ML estimates for real and hypothetical materials

At the ML-r²SCAN level, amorphous Co0.48C0.32B0.2 (remark: a learned potential made the glass) shows an E_form of 0.25 eV/atom.
At the ML-r²SCAN level, NiSr4Ba in C2/c shows a formation energy per atom of 0.05 eV/atom.
According to ML-r²SCAN+rVV10, Sr2CoO2I2 (2L) (remark: this method failed a lab check) has a work of adhesion (Wad) of 0.281 J m⁻².
According to an ML model of a dielectric-dependent hybrid+SOC, Ba0.5Ca0.5Hf0.25Ti0.75O3/SrHf0.25Sn0.75O3 on BaZrO3(001) (remark: this method failed a lab check) has an electron barrier from Ba0.5Ca0.5Hf0.25Ti0.75O3 into SrHf0.25Sn0.75O3 of 0.84 eV.